Crystal; Symmetry; Case; Functional; Remark; Trap depth Ec − Et (+1/0) [eV]
LiGaAs2; I-42d; As vacancy; ML-r²SCAN with HSE06 band edges; further charges may be stable; 0.9